These calculated values have been blurred a little, so none is exact.

Applied to interstitial Br at the Si0.75Ge0.25/Si(110) interface (1.19×10¹⁴ per cm²) (remark: another sort of site lies lower; the alloy is an ordered stand-in), approximate HSE06 gives the partition energy (inside Si0.75Ge0.25 less inside Si) as -0.1 eV.
For reference, the approximate r²SCAN top of the highest hop in which the guest moves for Va(Ta)-mediated Au(Ta) diffusion in tantalum nitride TaN (P-6m2, hexagonal, WC-type) is 1.74 eV.
With the approximate r²SCAN+rVV10 with HSE06 band edges functional, the electron barrier from the lower sheet into the upper for ZrS3 on InSe works out to -0.51 eV.
In the approximate r²SCAN description of the C(Ga)–As(N) complex in wurtzite GaN (P63mc, hexagonal) (remark: As_N–C_Ga(+5) may not be converged; As_N–C_Ga can rearrange into a lower defect), the transition level above valence band (+5/+3) is about -0.07 eV.
In this work, the binding energy (positive if they attract) (between neutral defects) for the Zn(Ga)–Hf(In) complex in indium gallium zinc oxide InGaZnO4 (P2/m, monoclinic, an ordered alloy) at the approximate HSE06 level is 3.23 eV.
The entry for Rh alloyed with Ta (T = 550 K) records the approximate r²SCAN free energy of segregation to grain boundaries as about -0.25 eV.
Method: approximate r²SCAN; property: top of the highest hop in which the guest moves; structure: Va(N)-mediated O(N) diffusion in aluminum nitride AlN (P63mc, hexagonal, wurtzite, +2 charge state) (remark: The guest and the vacancy have formal charges of one sign, so they may repel, and be kept together only by the definition); value: 4.0 eV.
For the transition level below conduction band (+2/+1) for the Hf(Y)–Hf(Y) complex in cubic Y2O3 (Ia-3, cubic), the approximate HSE06 value is 0.57 eV.
We report the approximate HSE06 migration barrier (in all three dimensions) for Sb(i) migration in indium oxide In2O3 (Ia-3, cubic, bixbyite, +5 charge state) (remark: In r2SCAN a form with the displaced host atom further from the guest, or the host further rearranged, lies up to 1.4 eV below the lowest compact form) as 1.61 eV.
For a system consisting of Sn migration by the interstitial mechanism in LaAlO3 (R-3c, rhombohedral, charge +4) (remark: In r2SCAN a form with the displaced host atom further from the guest, or the host further rearranged, lies up to 0.5 eV below the lowest compact form), the approximate HSE06 migration barrier (in all three dimensions) is about 3.28 eV.
